Surrogate-model predictions

Sr$_{2}$Ta$_{2}$O$_{7}$(010) on CaF$_{2}$(110) / surrogate r²SCAN+rVV10 / separation work: 1.55 J m⁻²
P-3m1 CaCd2P2(0001) on C2/m Sc2Si2O7(110) / surrogate r²SCAN+rVV10 / separation work: 0.6 J m⁻²
V$_{3}$S(110) on 1T'-MoTe$_{2}$(001) / surrogate r²SCAN+rVV10 / separation work: 1.19 J m⁻²
PdCoO$_{2}$(0001) on Pd$_{2}$Si(0001) / surrogate r²SCAN+rVV10 / separation work: 4.24 J m⁻²
half-Heusler TmNiSb(100) deposited on rhombohedral LiCoO2(10-14) / surrogate r²SCAN+rVV10 / separation work: 1.85 J m⁻²
Pd(001) on a W$_{2}$C(101) (ζ-Fe2N type) substrate / surrogate r²SCAN+rVV10 (remark: this method has passed no lab check, and failed one on pairs that react) / ideal work of separation (W$_{sep}$): 4.35 J m⁻²
P-43m Cu3TaTe4(100) on P-4m2 AlGaAs2(100) [zincblende (110)] / surrogate r²SCAN+rVV10 / separation work: 0.5 J m⁻²
Ce(111) on a MoSi-terminated Mo$_{3}$Si(001) (A15 type) substrate / surrogate r²SCAN+rVV10 (remark: this method has passed no lab check, and failed one on pairs that react) / ideal work of separation (W$_{sep}$): 3.18 J m⁻²
NiSb(10$\bar{1}$0) on RbTmS$_{2}$(0001) / surrogate r²SCAN+rVV10 (remark: this method failed a lab check: work of separation) / separation work: 0.29 J m⁻²
PtGe(101) on La$_{2}$O$_{2}$Se(0001) / surrogate r²SCAN+rVV10 (remark: this method failed a lab check: work of separation) / separation work: 1.05 J m⁻²
Pnnm Pd2B(110) on Pmn21 Cu2ZnSiS4(010) / surrogate r²SCAN+rVV10 (remark: this method failed a lab check: work of separation) / separation work: 0.99 J m⁻²
Hf(0001) on ScGe(001) / surrogate r²SCAN+rVV10 / separation work: 2.81 J m⁻²
Co$_{2}$FeGa(111) on HfTe$_{2}$(0001) / surrogate r²SCAN+rVV10 / separation work: 1.65 J m⁻²
VNi$_{3}$(112) on Pt(111) / surrogate r²SCAN+rVV10 / separation work: 4.97 J m⁻²
fcc Co(100) on Ni$_{3}$C(11$\bar{2}$3) / surrogate r²SCAN+rVV10 / separation work: 4.72 J m⁻²
NdScO$_{3}$(100) on PtP$_{2}$(110) / surrogate r²SCAN+rVV10 / separation work: 1.5 J m⁻²
P63/mmc Hf(10-10) on Fddd TiSi2(111) / surrogate r²SCAN+rVV10 / separation work: 3.8 J m⁻²
Fd-3m Ge(100) on R-3m CuInO2(11-20) / surrogate r²SCAN+rVV10 / separation work: 1.26 J m⁻²
CoAl(110) on a CaMoO$_{4}$(112) (scheelite type) substrate / surrogate r²SCAN+rVV10 (remark: this method failed a lab check: a work of adhesion's change between two substrates) / ideal work of separation (W$_{sep}$): 0.82 J m⁻²
Hf(0001) on AgAlS$_{2}$(101) / surrogate r²SCAN+rVV10 (remark: this method failed a lab check: work of separation) / separation work: 2.63 J m⁻²
KMgH$_{3}$(100) on BaTe$_{3}$(001) / surrogate r²SCAN+rVV10 / separation work: 0.53 J m⁻²
TaP(101) on Cu$_{2}$HgGeS$_{4}$(103) / surrogate r²SCAN+rVV10 (remark: this method failed a lab check: work of separation) / separation work: 1.92 J m⁻²
ZrRh$_{3}$(100) on SrPd$_{5}$(0001) / surrogate r²SCAN+rVV10 / separation work: 4.43 J m⁻²
MoC(10$\bar{1}$0) on GeAsSe(001) / surrogate r²SCAN+rVV10 (remark: this method failed a lab check: work of separation) / separation work: 0.69 J m⁻²